Crystal, Symmetry, Method, Universal anisotropic index
Y8CAu3P4, No. 166, ML-r2SCAN+rVV10, 0.63
ErBaIn, P63/mmc, ML-r2SCAN, 0.184
Mg2Ir3Sn, Cmmm, ML-r2SCAN, 0.129
Ta8MnFeTc2C7N2, No. 107, ML-r2SCAN, 0.186
YMgZn2InAu9, Pm, ML-r2SCAN, 1.18
SrAg4, No. 139, ML-r2SCAN, 3.1
SrLa3Ru, No. 194, ML-r2SCAN, 0.255
Y3Zr2O6, No. 12, ML-r2SCAN, 0.31
BaScS2F, No. 123, ML-r2SCAN, 0.32
orthorhombic Mo2C, -, ML-r2SCAN, 0.125
BaMgPd2Zn2, P-3m1, ML-r2SCAN, 0.58
BaB2C2, No. 64, ML-r2SCAN, 6.1
HgIn2Te3Se, No. 1, ML-r2SCAN+rVV10, 1.40
Mg4MnHg3S8, No. 156, ML-r2SCAN+rVV10, 0.67
Ba2YbN2F, No. 62, ML-r2SCAN, 0.37
SrSm2PtO5, No. 9, ML-r2SCAN, 1.08
Ca15Sn4Ge2P18, No. 164, ML-r2SCAN, 0.245
C13H12S2, P21212, ML-r2SCAN+rVV10, 1.81
Ca2Pt, Pnma, ML-r2SCAN, 0.51
Sr2Y3HfPdAu, No. 71, ML-r2SCAN, 0.29
Na6Hg3Sb2Pb, No. 65, ML-r2SCAN, 0.69
Ba2ZnGe3, No. 194, ML-r2SCAN, 0.203
Sc3VC3, No. 63, ML-r2SCAN, 0.254
HfWAs2, Pnma, ML-r2SCAN, 0.41